Surrogate-model predictions

P-421m BaS3(100) on P42/ncm AuBr(001) | ML-r2SCAN+rVV10 | work of separation W_sep: 0.2 J m-2